Machine-learning estimates, not calculations

Ta2Se(001) (P4/nmm)/KAlF4(001) (P4/mbm) interface by estimated r2SCAN+rVV10 (remark: this method failed a lab check: work of separation) => interfacial work of separation 0.15 J/m2